Machine-learning estimates, not calculations

At the ML-r²SCAN+rVV10 level, Sn (101) (I4_1/amd)/BP (110) (F-43m) (remark: this method failed a lab check: work of separation) shows an ideal work of separation (W_sep) of 1.37 J/m2.

At the ML-r²SCAN+rVV10 level, Nb (110) (Im-3m)/TbZn (100) (Pm-3m) shows an ideal work of separation (W_sep) of 3.31 J/m2.

At the ML-r²SCAN+rVV10 level, PtGeSe (010) (Pca2_1)/PrOBr (001) (P4/nmm) shows an ideal work of separation (W_sep) of 0.48 J/m2.

According to ML-r²SCAN+rVV10, HfTe3 (001) (P2_1/m)/Gd2BiO2 (103) (I4/mmm) has an ideal work of separation (W_sep) of 0.77 J/m2.

According to ML-r²SCAN+rVV10, Ti5Si4 (001) (P4_12_12)/MoO2 (100) (P4_2/mnm) has an ideal work of separation (W_sep) of 2.44 J/m2.

According to ML-r²SCAN+rVV10, Tl(0001) on PdSi(111) (MnP structure) (remark: this method has passed no lab check, and failed one on pairs that react) has a separation work of 1.38 J/m2.

According to ML-r²SCAN+rVV10, LiPb (10-11) (R-3m)/Zr3Te (100) (I-4) has an ideal work of separation (W_sep) of 1.79 J/m2.

According to ML-r²SCAN+rVV10, HfC (100) (Fm-3m)/BiS2 (110) (C2/m) (remark: this method failed a lab check: work of separation) has an ideal work of separation (W_sep) of 0.91 J/m2.

At the ML-r²SCAN+rVV10 level, MgH2 (101) (P4_2/mnm)/YAlO3 (110) (Pnma) shows an ideal work of separation (W_sep) of 1.6 J/m2.

At the ML-r²SCAN+rVV10 level, VB2 (10-12) (P6/mmm)/Bi2Te2S (0001) (R-3m) (remark: this method failed a lab check: work of separation) shows an ideal work of separation (W_sep) of 1.5 J/m2.

At the ML-r²SCAN+rVV10 level, Pm-3m ScRh3(110) on P42/mnm Bi2MgO6(110) (remark: this method failed a lab check: work of separation) shows an ideal work of separation (W_sep) of 4.92 J/m2.

According to ML-r²SCAN+rVV10, Tl (0001) bonded to Sc-terminated aluminium diboride-structured ScB2 (0001) (remark: this method has passed no lab check, and failed one on pairs that react) has a separation work of 1.85 J/m2.